Neural-network predictions for possibly hypothetical materials (not simulated directly).

With ML-HSE06 + spin-orbit coupling, we obtain for the Ga<sub>0.4375</sub>In<sub>0.5625</sub>As/In<sub>0.125</sub>Ga<sub>0.875</sub>As<sub>0.625</sub>Sb<sub>0.375</sub> heterojunction, coherently strained to (001)-oriented In<sub>0.875</sub>Al<sub>0.125</sub>As (remark: this method failed a lab check) a valence band offset ΔE<sub>v</sub> (positive if lower in In<sub>0.125</sub>Ga<sub>0.875</sub>As<sub>0.625</sub>Sb<sub>0.375</sub>) of -0.30 eV. Calculations on amorphous Si<sub>27</sub>Ta<sub>10</sub>O<sub>31.5</sub>N<sub>31.5</sub> with ML-r2SCAN with HSE06's shift (remark: a learned potential made the glass; this method failed a lab check) yield an estimated optical band gap E<sub>g</sub> from the Tauc plot of 3.61 eV. With ML-r2SCAN meta-GGA, we obtain for the In<sub>2</sub>AsP (001)/PdIn interface an interfacial energy per unit area (γ<sub>int</sub>) of 0.80 J/m². Calculations on CsGaMoO<sub>2</sub>(PO<sub>4</sub>)<sub>2</sub> in P-1 with ML-HSE06 hybrid DFT yield an optical dielectric constant of 2.80.